A fitted model's guesses (not simulated directly):

With ML-r2SCAN+U+rVV10, we obtain for Ag2Cl6Mo (P-1) (remark: without LO-TO splitting) a highest optical phonon frequency at Γ of 331 cm-1.

With ML-r2SCAN+rVV10, we obtain for As10Bi10La2Li3Mg5Sn10 (Cmmm) a K0 of 48 GPa.

Calculations on Cl6OS8Ti4 (C2/c) with ML-DFT-r2SCAN yield an electron effective mass m* of 11 m_0.

With ML-DFT-r2SCAN, we obtain for SrZn5 (Pnma) a ħω_p of 4.3 eV.

With ML-r2SCAN with HSE06 band edges, we obtain for Mg2Y on InGaAs2(001) (remark: this method failed a lab check) an n-SBH of -0.4 eV.

Calculations on C8H12HgN2S2 (C2/c) with ML-DFT-HSE06 yield an enthalpy of formation of -0.1 eV atom⁻¹.

With ML-DFT-r2SCAN, we obtain for ordered Ga0.8Al0.2N (P21) a K0 of 198 GPa.

With ML-r2SCAN+rVV10, we obtain for amorphous Al–P–Si–O (12.3 at.% Al, 12.3 at.% P, 8.7 at.% Si and 66.7 at.% O) (remark: a learned potential made the glass) a mass density ρm of 2.4 g cm⁻³.

With ML-DFT-r2SCAN, we obtain for Sr4BaMg5 (P4/mmm) a shear modulus of 12 GPa.

Calculations on a dilute Ir solute in Al (Fm-3m) with ML-DFT-r2SCAN yield a solution energy referenced to the solute's elemental chemical potential of -2.2 eV.

With ML-DFT-PBEsol, we obtain for Mg4RhCu (I422) a resistivity ρ at 300 K of 13 micro-ohm cm.

With ML-DFT-r2SCAN, we obtain for Ba and Ti on each other's sites in Ba2O4Ti (I4/mmm) (charge: 0) a swap energy ΔE_swap for two nearby atoms of 6.6 eV.

With ML-DFT-r2SCAN, we obtain for Al9Mg11Pd4 (Cmmm) a K0 of 72 GPa.

Calculations on a dilute Al solute in Pd with ML-DFT-r2SCAN yield a solution energy referenced to the solute's elemental chemical potential of -2.7 eV.

With ML-r2SCAN with HSE06 band edges, we obtain for a film of NbZn3 on CdZnTe2(110) (remark: this method failed a lab check) an n-SBH of 0.6 eV.

With ML-DFT-r2SCAN, we obtain for amorphous Al–Si–O–N (31.2 at.% Al, 7.8 at.% Si, 57.9 at.% O and 3 at.% N) (remark: a learned potential made the glass) a predicted bandgap with tail states of 3.8 eV.